# Approximate values from a learned model for materials that may not exist (not calculations)

With ML-r2SCAN, we obtain for the (10-11) surface plane of rhombohedral Ca₄Cu₃Ni₃Se₂O₁₆ (R32) a surface energy of 1.1 J/m2.
Calculations on the (2-1-12) surface plane of trigonal Mn₁₂CN₂ (P312) with ML-r2SCAN yield a surface energy of 1.6 J/m2.
Calculations on the (02-1) surface plane of triclinic C₉H₉NO₃ (P-1) with ML-r2SCAN yield a surface energy of 0.1 J/m2.
Calculations on the (102) surface of Zr24Ti7CO8 (I4/mmm) with ML-LDA yield a surface energy of 2.1 J/m2.